Ca6MgCu22 (space group R3m, #160) by ML-r2SCAN => ω_p 4.4 eV
Zr2Sn (space group C2/m) by ML-r2SCAN => ω_p 2.7 eV